Estimated by a model fitted to DFT

[estimated r²SCAN+rVV10] TiSe2(0001) [P-3m1]/KAuO2(001) [Pmmm] junction (remark: this method failed a lab check: work of separation): ideal work of separation = 0.33 J/m2
[estimated r²SCAN+rVV10] ZrRu(100) [Pm-3m]/Ti(10-10) [P63/mmc] junction: ideal work of separation = 5.72 J/m2
[estimated r²SCAN+rVV10] P42/mnm IrO2(100) on P63/mmc Hf(0001): ideal work of separation = 6.53 J/m2
[estimated r²SCAN+rVV10] Ca4Bi2O(001) [I4/mmm]/Ba2ZnAs2(010) [Ibam] junction: ideal work of separation = 0.88 J/m2
[estimated r²SCAN+rVV10] Pnma NiGe(101) on P21/m TiS3(001) (remark: this method failed a lab check: work of separation): ideal work of separation = 1.12 J/m2
[estimated r²SCAN+rVV10] Fd-3m YIr2(110) on Fd-3m La2Hf2O7(110) (remark: this method failed a lab check: work of separation): ideal work of separation = 1.25 J/m2
[estimated r²SCAN+rVV10] RuO2(100) [P42/mnm]/NiGe(101) [Pnma] junction: ideal work of separation = 2.19 J/m2
[estimated r²SCAN+rVV10] Ti8C5(0001) [R-3m]/ZnGeN2(100) [Pna21] junction (remark: this method failed a lab check: work of separation): ideal work of separation = 4.28 J/m2
[estimated r²SCAN+rVV10] Pm-3m LaPb3(100) on R-3c GaF3(10-14) (remark: this method failed a lab check: work of separation): ideal work of separation = 1.59 J/m2
[estimated r²SCAN+rVV10] NiSb2(010) [Pnnm]/Ta3N5(001) [Cmcm] junction (remark: this method failed a lab check: work of separation): ideal work of separation = 1.13 J/m2
[estimated r²SCAN+rVV10] Sr(10-11) [P63/mmc]/Ba3In2O6(001) [I4/mmm] junction (remark: this method failed a lab check: work of separation): ideal work of separation = 1.29 J/m2
[estimated r²SCAN+rVV10] Ni(110) [Fm-3m]/MgB2(0001) [P6/mmm] junction: ideal work of separation = 4.67 J/m2